Crystal  Space group  Functional  Least unscreened plasma energy over polarisations [eV]
Sr2Ba4Sn3Si  P-4m2  ML-DFT-r2SCAN  0.55
La9ZnCr2Ga4Pt10  P4/mmm  ML-DFT-r2SCAN  1.62
Cr2V3Pd3  Pmmm  ML-DFT-r2SCAN  2.85
Hf4N5  I4/m  ML-DFT-r2SCAN  3.42
LaScNi2Ga2  P-3m1  ML-DFT-r2SCAN  3.03
Pt8Cu2Ga  C2/m  ML-DFT-r2SCAN  2.83
Mg3Ga5  Cmcm  ML-DFT-r2SCAN  3.47
Hf6RuP2  P-62m  ML-DFT-r2SCAN  2.37